SnPO₃F (#14), H on the O site, optimal growth conditions for forming the defect by ML-r2SCAN+rVV10 with HSE06 band edges (remark: further charges may be stable) => defect formation energy of the 0 charge state for EF at the valence band edge 2.1 eV
SnGeSe2 (R3m), Si on Ge's site, in the growth that favours it most by ML-r2SCAN+rVV10 with HSE06 band edges (remark: further charges may be stable) => defect formation energy of the 0 charge state for EF at the valence band edge 0.6 eV
HfNaS₂F (#11), S self-interstitial, optimal growth conditions for forming the defect by ML-r2SCAN with HSE06 band edges (remark: further charges may be stable) => defect formation energy of the 0 charge state for EF at the valence band edge 1.0 eV
barium nickel oxide BaNiO₃ (#194), La on the Ba site, optimal growth conditions for forming the defect by ML-r2SCAN with HSE06 band edges (remark: further charges may be stable) => defect formation energy of the 0 charge state for EF at the valence band edge 0.7 eV